Values estimated by a neural network for real and hypothetical materials (not calculations).

Compound  Theory  Remark  Result
AgMg (110)/rutile-structured SnO₂ (101)  ML-r2SCAN+rVV10 with HSE06 band edges  -  Schottky barrier to the conduction band -0.29 eV
amorphous SiO₂/HfO₂ with a mixed-oxide dipole layer (75% Ba, 25% Al)  ML-r2SCAN meta-GGA  a learned potential made the glass; this method failed a lab check; the HfO2 is largely crystalline  gate threshold voltage shift -1.076 V